C8H13BaCoNO10 (space group P-1) / ML-r²SCAN+U / G: 11 GPa